Learned estimates of DFT results:

When an YSe (100) [Fm-3m] contact on Zn3Mo2O9 (001) [P21/m] is calculated with ML-r2SCAN+rVV10 with HSE06 band edges (remark: this method failed a lab check), the n-type SBH is 0.63 eV.
We ran ML-r2SCAN+rVV10 with HSE06 band edges on an Au (111) [Fm-3m] contact on Ga2AsP (001) [P-4m2] [zincblende (100)] (remark: this method failed a lab check) and found that its n-type SBH is 1.28 eV.
We ran ML-r2SCAN+rVV10 with HSE06 band edges on a TiAl3 (001) [I4/mmm] contact on Sr4As2O (001) [I4/mmm] (remark: this method failed a lab check) and found that its n-type SBH is 0.15 eV.
When a Sc2C (10-10) [P-3m1] contact on InF3 (01-12) [R-3c], lattice match 4 is calculated with ML-r2SCAN+rVV10 with HSE06 band edges (remark: this method failed a lab check), the n-type SBH is -0.08 eV.
When a Ti3AlC (100) [Pm-3m] contact on Hg3P2 (001) [P42/nmc] is calculated with ML-r2SCAN+rVV10 with HSE06 band edges (remark: this method failed a lab check), the n-type SBH is -0.09 eV.
We ran ML-r2SCAN+rVV10 with HSE06 band edges on an Y4C5 (010) [Pbam] contact on MgO (100) [Fm-3m] (remark: this method failed a lab check) and found that its n-type SBH is 2.46 eV.
When Pm-3m TbMg(100) on Pm-3m PbTiO3(100) is calculated with ML-r2SCAN+rVV10 with HSE06 band edges (remark: this method failed a lab check; 4f levels left out), the n-type SBH is 0.08 eV.
When a C (0001) [P63/mmc] contact on CaZn2P2 (0001) [P-3m1] is calculated with ML-r2SCAN+rVV10 with HSE06 band edges (remark: this method failed a lab check), the n-type SBH is 1.25 eV.
We ran ML-r2SCAN+rVV10 with HSE06 band edges on a Pd2B (010) [Pnnm] contact on Lu2Si2O7 (110) [C2/m], lattice match 2 (remark: this method failed a lab check) and found that its n-type SBH is 2.71 eV.
When I4/mmm In(101) on Pnma LaYO3(100) is calculated with ML-r2SCAN+rVV10 with HSE06 band edges (remark: this method failed a lab check), the n-type SBH is 2.70 eV.
We ran ML-r2SCAN+rVV10 with HSE06 band edges on a Mo2C (010) [Pbcn] contact on Te (10-10) [P3121] (remark: this method failed a lab check) and found that its n-type SBH is 0.34 eV.
When Fddd TiSi2(001) on R-3m B(10-11) is calculated with ML-r2SCAN+rVV10 with HSE06 band edges (remark: this method failed a lab check), the n-type SBH is 1.41 eV.